Crystal, Space group, Functional, Result
CdLiRbTe2, "I-4m2, No. 119", ML-r2SCAN+rVV10, hole density of states mass 1.71 m_e
BGdHfO11Si3, "Aea2, No. 41", ML-r2SCAN shifted to the HSE06 gap, refractive index at long wavelengths 1.68
Sc2Ni4Si3Al, P-4m2, ML-r2SCAN meta-GGA, resistivity times mean free path along best axis 9.6 ×10⁻¹⁶ Ω m²
H2SSeY2, "P-3m1, No. 164", ML-HSE06 hybrid DFT, estimated least direct gap with spin-orbit coupling 2.84 eV